| formula | symmetry | functional | E_onset (direct absorption, α = 10/μm) [eV] |
|---|---|---|---|
| Sc₂In₃H₅I₁₀ | No. 11 | ML-r2SCAN+rVV10 shifted to the HSE06 gap | 3.14 |
| As₂H₇O₇ | No. 62 | ML-r2SCAN+rVV10 shifted to the HSE06 gap | 6.51 |
| Ca₂MnTe₃ | No. 63 | ML-r2SCAN+rVV10 shifted to the HSE06 gap | 2.98 |
| ZrGaTePtBr₇ | No. 2 | ML-r2SCAN+rVV10 shifted to the HSE06 gap | 2.92 |